Estimates from a network trained on simulations for possibly hypothetical materials.

Q: What does an ML model of a dielectric-dependent hybrid + spin-orbit coupling give for the interface of β-Al<sub>0.5</sub>In<sub>0.25</sub>Ga<sub>1.25</sub>O<sub>3</sub> with β-(Al<sub>x</sub>Ga<sub>1−x</sub>)<sub>2</sub>O<sub>3</sub> (x = 0.25), (−201) orientation, at the in-plane lattice constant of β-Al<sub>0.25</sub>In<sub>0.25</sub>Ga<sub>1.5</sub>O<sub>3</sub> (remark: this method failed a lab check)?
A: The valence band discontinuity ΔE<sub>v</sub> (positive if higher in β-Al<sub>0.5</sub>In<sub>0.25</sub>Ga<sub>1.25</sub>O<sub>3</sub>) is 0.1 eV.

Q: What does an ML model of a dielectric-dependent hybrid + spin-orbit coupling give for the interface of Ba<sub>0.5</sub>Pb<sub>0.5</sub>Ti<sub>0.5</sub>Ge<sub>0.5</sub>O<sub>3</sub> with KTaO<sub>3</sub>, (001) orientation, at the in-plane lattice constant of KTaMn<sub>3</sub> (remark: this method failed a lab check)?
A: The valence band discontinuity ΔE<sub>v</sub> (positive if higher in Ba<sub>0.5</sub>Pb<sub>0.5</sub>Ti<sub>0.5</sub>Ge<sub>0.5</sub>O<sub>3</sub>) is 0.7 eV.

Task: estimate the ML model of a dielectric-dependent hybrid + spin-orbit coupling result for the interface of KTa<sub>x</sub>Nb<sub>1−x</sub>O<sub>3</sub> (x = 0.75) with Y<sub>x</sub>Bi<sub>1−x</sub>ScO<sub>3</sub> (x = 0.5), (001) orientation, at the in-plane lattice constant of SrTiO<sub>3</sub> (remark: this method failed a lab check).
Answer: valence band discontinuity ΔE<sub>v</sub> (positive if higher in KTa<sub>0.75</sub>Nb<sub>0.25</sub>O<sub>3</sub>) -1.2 eV

Task: estimate the ML model of a dielectric-dependent hybrid + spin-orbit coupling result for the interface of β-Al<sub>1.25</sub>In<sub>0.25</sub>Ga<sub>0.5</sub>O<sub>3</sub> with β-(In<sub>x</sub>Ga<sub>1−x</sub>)<sub>2</sub>O<sub>3</sub> (x = 0.25), (010) orientation, at the in-plane lattice constant of β-In<sub>0.25</sub>Ga<sub>1.75</sub>O<sub>3</sub> (remark: this method failed a lab check).
Answer: valence band discontinuity ΔE<sub>v</sub> (positive if higher in β-Al<sub>1.25</sub>In<sub>0.25</sub>Ga<sub>0.5</sub>O<sub>3</sub>) -0.1 eV